Estimated by a model fitted to DFT

{"compound": "HfZrO4", "space_group": "Pc", "system": "complex of substitutional Al on the Zr site and substitutional P on the Zr site at nearest-neighbour separation, an ordered alloy", "method": "surrogate HSE06", "neutral-state association energy [eV]": 4.3}
{"compound": "monoclinic ZrO2", "system": "As on O's site next to Fe on Zr's site", "method": "ML-HSE06", "equilibrium binding energy at mid-gap [eV]": 1.24}
{"compound": "3C-SiC", "system": "complex of substitutional N on the C sublattice and substitutional Se on the C sublattice", "method": "surrogate HSE06", "binding energy of the neutral pair [eV]": -0.11}
{"compound": "ferroelectric orthorhombic HfO2", "system": "Al_Hf-Re_Hf pair", "method": "surrogate HSE06", "complex binding energy with E_F at mid-gap [eV]": 0.3}
{"compound": "cubic Sc2O3", "space_group": "Ia-3", "system": "K interstitial beside an extra, interstitial C atom", "method": "ML-HSE06", "binding energy of the pair in charge state +5 [eV]": -0.72}
{"compound": "diamond", "system": "N on C's site next to interstitial Cl", "method": "ML-HSE06", "binding energy (positive if they attract) (N_C(0) + Cl_i(0) → N_C–Cl_i(0)) [eV]": 3.5}
{"compound": "zinc-blende InP", "space_group": "F-43m", "system": "extra, interstitial nickel atom beside tellurium substituting for phosphorus", "method": "ML-HSE06", "energy lowering upon pairing, Te_P(+1) + Ni_i(+1) → Te_P–Ni_i(+2) [eV]": -0.35}
{"compound": "diamond cubic Si", "system": "vacancy of Si next to interstitial C", "method": "ML-HSE06", "energy released by the reaction v_Si(0) + C_i(0) → v_Si–C_i(0) [eV]": 3.23}
{"compound": "h-BN", "space_group": "P63/mmc", "system": "Al on B's site next to Re on B's site", "method": "estimated HSE06", "energy gain upon Al_B(-1) + Re_B(-1) → Al_B–Re_B(-2) [eV]": 0.96}
{"compound": "sapphire (Al2O3)", "system": "Sb_Al substitution paired with an extra, interstitial hydrogen atom", "method": "ML-estimated HSE06", "binding energy (positive if they attract) (Fermi level at mid-gap) [eV]": 0.06}
{"compound": "α-quartz SiO2", "space_group": "P3221", "system": "tin replacing a silicon atom beside gallium substituting for silicon", "method": "surrogate HSE06", "pair binding energy (Ga_Si(-1) + Sn_Si(-1) → Ga_Si–Sn_Si(-2)) [eV]": -1.11}
{"compound": "A-La2O3", "system": "Fe at a site normally held by La and the P-on-O substitution on neighbouring sites", "method": "ML-predicted HSE06", "binding energy (Fermi level at the conduction band's bottom) [eV]": 0.5}
{"compound": "tungstenite (WS2)", "space_group": "P63/mmc", "system": "sulfur atom at an interstitial site beside an extra, interstitial nickel atom", "method": "ML-HSE06", "energy gain upon Ni_i(0) + S_i(-1) → Ni_i–S_i(-1) [eV]": 0.4}
{"compound": "fluorite CeO2", "system": "F on O's site next to Mg on Ce's site", "method": "surrogate HSE06", "binding energy of the complex formed via F_O(+1) + Mg_Ce(-2) → F_O–Mg_Ce(-1) [eV]": 0.64}
{"compound": "anatase TiO2", "space_group": "I41/amd", "system": "first-neighbour pair formed by a single Zr atom replacing Ti and Ba occupying one Ti site", "method": "ML-estimated HSE06", "binding energy (attraction positive) for Ba_Ti(+1) + Zr_Ti(0) → Ba_Ti–Zr_Ti(+1) [eV]": -0.03}
{"compound": "In0.5Ga0.5As, with In and Ga in alternate (001) planes (the real alloy is mostly random)", "system": "nearest-neighbour pair of one In atom in an interstitial position and one P atom in place of a host In atom", "method": "ML-predicted HSE06", "binding energy (positive if they attract) (between neutral defects) [eV]": 1.27}
{"compound": "zinc-blende GaAs", "space_group": "F-43m", "system": "1NN complex of Si on the As sublattice with Cl substituting for As", "method": "estimated HSE06", "binding energy (positive if they attract) (Cl_As(+2) + Si_As(-1) → Cl_As–Si_As(+1)) [eV]": 0.58}
{"compound": "germanium", "system": "Bi on Ge's site next to Te on Ge's site", "method": "surrogate HSE06", "binding energy (attraction positive) for Bi_Ge(+1) + Te_Ge(+2) + 2 e⁻ → Bi_Ge–Te_Ge(+1) [eV]": 0.33}
{"compound": "beta-Si3N4", "space_group": "P63/m", "system": "aluminum at a silicon site paired with a La_Si substitution", "method": "ML-predicted HSE06", "pair binding energy (Al_Si(-1) + La_Si(-1) → Al_Si–La_Si(-2)) [eV]": -0.66}
{"compound": "β-Ga2O3", "system": "nearest-neighbor pair of a Ga vacancy and substitutional Nb on the Ga sublattice", "method": "estimated HSE06", "binding energy with pair and constituents neutral [eV]": 5.19}